Surrogate-model predictions

## Pnma AlO2H(100) on F-43m GaSb(110)
surrogate r2SCAN+rVV10 results
work of interfacial separation: 0.25 J/m2

## Fm3̄m Pt(100) on top of Fm3̄m Co₂MnAl(110)
surrogate r2SCAN+rVV10 results
work of interfacial separation: 5.06 J/m2